Q: What does ML-r2SCAN meta-GGA give for amorphous silicon aluminum oxynitride (Al/(Si+Al) = 0.17, N/(N+O) = 0.37) (remark: a learned potential made the glass)?
A: The ΔE_f is -2.15 eV per atom.

Task: estimate the ML-r2SCAN+D3 result for amorphous Ge31Si17Sb8Se44 (remark: a learned potential made the glass).
Answer: ΔE_f -0.11 eV per atom